Approximate values: calculated results with some random noise added.

The approximate r2SCAN (VASP, relaxed, k points: 4) data give the energy change on segregation from the bulk for the P-doped a-Ti0.62(Si,Ge)0.38/Si0.5Ge0.5 interface (sample 1, dopant on Si site 3 in layer 1, coordination 2 Ti + 1 Ge + 2 Si) as -1.27 eV.
As for B substituting for Si in plane 4 (site 1, 4 Si neighbors) at the a-Ti0.50Si0.50/Si interface, sample 1, the energy change on segregation from the bulk with approximate HSE06 with spin–orbit coupling comes out at -1.0 eV.
Approximate r2SCAN (Ansatz, on VASP's structure, spin orbit: False) energy change on segregation from the bulk for As substituting for Si in atomic layer 1 of the interface between amorphous Pt0.50Si0.50 and Si (site 1, coordinated by 2 Pt and 2 Si, sample 2): -0.57 eV.
Q: What is the approximate r2SCAN (VASP, unrelaxed, k points: 4, spin orbit: False) energy change on segregation from the bulk for C substituting for Si in atomic layer 1 of the interface between amorphous Hf0.50Si0.50 and Si (site 2, coordinated by 3 Hf and 3 Si, sample 3)? A: about -0.88 eV.
The energy change on segregation from the bulk for B substituting for Si in plane 3 (site 1, 4 Si neighbors) at the a-Ti0.33Si0.67/Si interface, sample 1, according to approximate r2SCAN (VASP, relaxed), is -0.3 eV.
The approximate HSE06 (VASP, unrelaxed, k points: 2) data give the energy change on segregation from the bulk for B substituting for Si in atomic layer 1 of the interface between amorphous Co0.50Si0.50 and Si (site 1, coordinated by 3 Co and 2 Si, sample 1) as -0.5 eV.
